crystal  space group  functional  elastic constant (C66) [GPa]
orthorhombic Ga2Ag4Y3  Cmcm, No. 63  ML-r2SCAN  34.7
tetragonal Ta3MgBa4  P4/mmm, No. 123  ML-r2SCAN  14.2
orthorhombic Ir12Sn3In15La2Ca2  Amm2, No. 38  ML-r2SCAN  53.0
monoclinic Ag4GeP2Se  P2/m, No. 10  ML-r²SCAN+rVV10  22.4
orthorhombic Ni2Y3Ge3  Cmcm, No. 63  ML-r2SCAN  69.2
Y8PtAu2  C2/m  ML-r2SCAN  32.2
triclinic VSb3P6O24  P1, No. 1  ML-r²SCAN+U  55.2
tetragonal CdCa2Y2  P4/mbm, No. 127  ML-r2SCAN  22.9
monoclinic Mn3ZrP2  C2/m, No. 12  ML-r2SCAN  101.7
triclinic Ca2Bi2SiO12P2  P1, No. 1  ML-r²SCAN+rVV10  34.6
tetragonal AuCuHf  I4/m, No. 87  ML-r2SCAN  90.8
BaAgZrTe3  P21/m  ML-r²SCAN+rVV10  27.2